Estimated by a model fitted to DFT

With ML-predicted r²SCAN+rVV10, we obtain for Im-3m K(110) on R-3m MoB2(01-12) an interface separation energy of 1.24 J m⁻².
Calculations on antiperovskite Na3OCl(110)/rhombohedral KErTe2(10-14) with ML-predicted r²SCAN+rVV10 yield an interface separation energy of 0.7 J m⁻².
Calculations on cubic FeNi3(111)/monoclinic Nb2O5(100) with ML-predicted r²SCAN+rVV10 (remark: this method failed a lab check: work of separation) yield an interface separation energy of 1.4 J m⁻².
Calculations on CsCl-type NdHg(110)/hexagonal Hf5Si3(10-10) with ML-predicted r²SCAN+rVV10 yield an interface separation energy of 2.79 J m⁻².
With ML-predicted r²SCAN+rVV10, we obtain for cubic LaH2(111)/monoclinic Ni3Sn4(001) an interface separation energy of 1.72 J m⁻².
With ML-predicted r²SCAN+rVV10, we obtain for MAX-phase Ti2AlN(10-10)/fluorite ThO2(111) (remark: this method failed a lab check: work of separation) an interface separation energy of 0.81 J m⁻².
With ML-predicted r²SCAN+rVV10, we obtain for cubic TaN(100)/cubic LaMg2(111) an interface separation energy of 2.15 J m⁻².
With ML-predicted r²SCAN+rVV10, we obtain for palmierite-type Ba3V2O8(0001)/orthorhombic SiS2(100) an interface separation energy of 0.17 J m⁻².
With ML-predicted r²SCAN+rVV10, we obtain for L21 Co2MnGe(110)/tetragonal PbTiO3(210) (remark: this method failed a lab check: work of separation) an interface separation energy of 1.67 J m⁻².
With ML-predicted r²SCAN+rVV10, we obtain for hexagonal NiSb(0001)/InSe(0001) (P-6m2) (remark: this method failed a lab check: work of separation) an interface separation energy of 1.55 J m⁻².
With ML-predicted r²SCAN+rVV10, we obtain for tetragonal TiAl3(001)/rutile IrO2(110) an interface separation energy of 4.76 J m⁻².
With ML-predicted r²SCAN+rVV10, we obtain for tetragonal MnPd(101)/tetragonal BaSrTi2O6(110) [perovskite (100)] (remark: this method failed a lab check: work of separation) an interface separation energy of 1.61 J m⁻².
With ML-predicted r²SCAN+rVV10, we obtain for tetragonal CuAl2(101)/tetragonal Ta2Si(101) an interface separation energy of 3.94 J m⁻².
With ML-predicted r²SCAN+rVV10, we obtain for orthorhombic ZrPtGe(100)/tetragonal W2B(001) an interface separation energy of 4.32 J m⁻².
With ML-predicted r²SCAN+rVV10, we obtain for L12 CuAu3(111)/hexagonal Pd2Si(11-21) an interface separation energy of 2.49 J m⁻².
With ML-predicted r²SCAN+rVV10, we obtain for CrB-type NiB(010)/rhombohedral RbLaSe2(10-14) (remark: this method failed a lab check: work of separation) an interface separation energy of 0.73 J m⁻².
Calculations on monoclinic Ti8Se3(001)/cubic CaF2(110) with ML-predicted r²SCAN+rVV10 (remark: this method failed a lab check: work of separation) yield an interface separation energy of 0.95 J m⁻².
With ML-predicted r²SCAN+rVV10, we obtain for hexagonal Hf(10-11)/β-WP2(010) an interface separation energy of 3.85 J m⁻².
With ML-predicted r²SCAN+rVV10, we obtain for Pnma GeSe(001) on F-43m TaRuSb(110) an interface separation energy of 1.66 J m⁻².
With ML-predicted r²SCAN+rVV10, we obtain for rhombohedral Cs2O(0001)/cubic LiI(111) an interface separation energy of 0.3 J m⁻².
With ML-predicted r²SCAN+rVV10, we obtain for orthorhombic Zr3AlN(010)/cubic TaIr3(110) an interface separation energy of 5.5 J m⁻².
Calculations on tetragonal ZrS(001)/tetragonal TiGa3(001) with ML-predicted r²SCAN+rVV10 yield an interface separation energy of 2.31 J m⁻².
Calculations on orthorhombic YGe3(010)/L12 Ni3Si(100) with ML-predicted r²SCAN+rVV10 yield an interface separation energy of 4.39 J m⁻².
Calculations on Fm-3m NbN(100) on Im-3m Mo(111) with ML-predicted r²SCAN+rVV10 yield an interface separation energy of 3.06 J m⁻².
With ML-predicted r²SCAN+rVV10, we obtain for the BeAl2O4(101)/Hf(0001) interface (remark: this method failed a lab check: a work of adhesion's change between two substrates) a work of interfacial separation per unit area of 2.28 J m⁻².
With ML-predicted r²SCAN+rVV10, we obtain for R-3m Ca2AsI(10-14) on Fm-3m SnTe(100) an interface separation energy of 0.89 J m⁻².
Calculations on tetragonal CoPt(100)/hexagonal Zr5Si3(0001) with ML-predicted r²SCAN+rVV10 yield an interface separation energy of 4.43 J m⁻².
With ML-predicted r²SCAN+rVV10, we obtain for cubic LaSe(100)/cubic V3Ge(100) an interface separation energy of 1.79 J m⁻².
With ML-predicted r²SCAN+rVV10, we obtain for tetragonal Zr5Te4(100)/rhombohedral KLaO2(10-14) (remark: this method failed a lab check: work of separation) an interface separation energy of 0.28 J m⁻².
With ML-predicted r²SCAN+rVV10, we obtain for hexagonal SrP(10-10)/cubic BaZrO3(110) an interface separation energy of 1.14 J m⁻².
Calculations on orthorhombic Ni2Ge(001)/cubic YPt3(111) with ML-predicted r²SCAN+rVV10 yield an interface separation energy of 3.47 J m⁻².
Calculations on I4/m Ta4N5(001) on P-4m2 HgCdTe2(001) [zincblende (100)] with ML-predicted r²SCAN+rVV10 (remark: this method failed a lab check: work of separation) yield an interface separation energy of 1.05 J m⁻².